Formula & Symmetry & System & Theory & κ$_{L}$ [W/(m K)] \\
\hline
InRhF$_{6}$ & C2/m, #12 & absolute temperature 300 K & ML-r2SCAN+rVV10 & 3.03 \\
Er$_{2}$CuO$_{4}$ & P4/ncc, #130 & absolute temperature 300 K & ML-r²SCAN & 6.2 \\
RbMgScCl$_{6}$ & P$\bar{3}$1c, #163 & absolute temperature 300 K & ML-r2SCAN+rVV10 & 0.77 \\
Y3AgSiS7 & P63 & at 300 K & ML-r²SCAN & 1.70 \\
HgP$_{2}$ & P4$_{3}$2$_{1}$2, #96 & absolute temperature 300 K & ML-r²SCAN & 2.18 \\
ScAs & F$\bar{4}$3m, #216 & absolute temperature 300 K & ML-r2SCAN+rVV10 & 13.6 \\
Na3Co2F7 & C2 & at 300 K & ML-r2SCAN+U & 2.02 \\
Ba$_{2}$Li$_{6}$BeB$_{3}$AuO$_{12}$ & P2$_{1}$/c, #14 & absolute temperature 300 K & ML-r²SCAN & 1.96 \\